Rough figures, taken from calculations and perturbed at random

formula	case	functional	remark	pairing energy (W_Hf (q = -1) + O_i (q = -2) + e⁻ ⇌ (W_Hf-O_i) (q = -4), positive means attraction) [eV]
m-HfO2	W_Hf-O_i complex	approximate hybrid DFT (HSE06)	the host may rearrange around W_Hf–O_i(-4)	0